{"formula": "film of trigonal CaO₂H₂(0001) on orthorhombic LaOS(201)", "xc": "ML-r²SCAN+rVV10 with HSE06 band edges", "valence offset (film less substrate) [eV]": -2.67}
{"formula": "film of cubic barium fluoride (110) on orthorhombic osmium diphosphide (010)", "xc": "ML-r²SCAN+rVV10 with HSE06 band edges", "valence offset (film less substrate) [eV]": -3.42}
{"formula": "film of cubic potassium magnesium fluoride (100) on cubic strontium oxide (100)", "xc": "ML-r²SCAN+rVV10 with HSE06 band edges", "valence offset (film less substrate) [eV]": -3.71}
{"formula": "film of cubic barium stannate (110) on orthorhombic silver sulfate (011)", "xc": "ML-r²SCAN+rVV10 with HSE06 band edges", "valence offset (film less substrate) [eV]": -0.08}
{"formula": "film of tetragonal Sr₄As₂O(001) on orthorhombic HfGeTe₄(010)", "xc": "ML-r²SCAN+rVV10 with HSE06 band edges", "valence offset (film less substrate) [eV]": -0.05}
{"formula": "film of cubic calcium oxide (100) on orthorhombic silver(III) oxide (010), fit 2", "xc": "ML-r²SCAN+rVV10 with HSE06 band edges", "valence offset (film less substrate) [eV]": 0.21}
{"formula": "film of cubic carbon(111) on FeSi₃(111) [P4₂/mnm], fit 2", "xc": "ML-r²SCAN+rVV10 with HSE06 band edges", "valence offset (film less substrate) [eV]": -0.50}
{"formula": "film of orthorhombic bismuth indate (100) on cubic indium antimonide (110)", "xc": "ML-r²SCAN+rVV10 with HSE06 band edges", "valence offset (film less substrate) [eV]": -2.16}
{"formula": "film of trigonal magnesium chloride (0001) on trigonal zirconium diselenide (0001), fit 2", "xc": "ML-r²SCAN+rVV10 with HSE06 band edges", "valence offset (film less substrate) [eV]": -3.09}
{"formula": "film of cubic barium fluoride (111) on rhombohedral CaGa₂As₂(10-14)", "xc": "ML-r²SCAN+rVV10 with HSE06 band edges", "valence offset (film less substrate) [eV]": -6.91}
{"formula": "film of cubic Ca₃BiN(110) on cubic silicon(110), fit 2", "xc": "ML-r²SCAN+rVV10 with HSE06 band edges", "valence offset (film less substrate) [eV]": 0.58}
{"formula": "R-3c Al2O3(01-12) on R-3m RbLaS2(10-14)", "xc": "ML-r²SCAN+rVV10 with HSE06 band edges", "valence offset (film less substrate) [eV]": -2.03}
{"formula": "film of rhombohedral AgScO₂(0001) on tetragonal NaMgAs(001)", "xc": "ML-r²SCAN+rVV10 with HSE06 band edges", "valence offset (film less substrate) [eV]": -0.92}
{"formula": "film of tetragonal silver tetrafluoroaurate (112) on cubic barium stannate (110)", "xc": "ML-r²SCAN+rVV10 with HSE06 band edges", "valence offset (film less substrate) [eV]": 0.05}
{"formula": "film of cubic sodium sulfide (111) on cubic strontium zirconate (100)", "xc": "ML-r²SCAN+rVV10 with HSE06 band edges", "valence offset (film less substrate) [eV]": 0.61}
{"formula": "film of rhombohedral gallium fluoride (10-14) on CaFe2O4-type strontium yttrium oxide (001), fit 2", "xc": "ML-r²SCAN+rVV10 with HSE06 band edges", "valence offset (film less substrate) [eV]": -3.70}